Surrogate-model predictions for possibly hypothetical materials (not first-principles results).

Al2Rh5Sn (I4/mmm, no. 139) was studied in ML-r2SCAN meta-GGA, where its daylight through a 10 nm film equals 16.6 %.
Within ML-r2SCAN+SOC, CeCl8Rb2Sn (P-1, no. 2) is found to have a valence spin splitting of 0.00 meV.
InMoO5Se3Sn2 (P4/nmm, no. 129) was studied in ML-r2SCAN+rVV10, where its unscreened plasma energy of free electrons equals 2.82 eV.
Within ML-r2SCAN+rVV10, Cl7Hg2Rb3 (I4/mmm, no. 139) is found to have a hole mass (in the ab plane) of 0.63 m_e.